Rough figures, taken from calculations and perturbed at random.

Here the E_rel (lowest found at r = 4.31 Å, q = +2, zero at the nearest pair) for a pair made of a substitutional Hf impurity at the In site and a substitutional F impurity at the O site in c-In2O3 is given by approximate r2SCAN meta-GGA as -0.2 eV.
When Pt alloyed with Co (T = 850 K) is treated with approximate r2SCAN meta-GGA, the intergranular segregation free energy is 0.12 eV.
System: CdPSe3 on WTe2 (remark: this method failed a lab check: barrier for holes); functional: approximate r2SCAN+rVV10 with HSE06 band edges; ΔEv (bottom layer relative to the top layer): 1.74 eV.
Here the metastable triple donor level (3+/2+) above Ev for C on N's site next to Sc on Ga's site in wurtzite GaN (P63mc) is given by approximate r2SCAN meta-GGA as 0.2 eV.
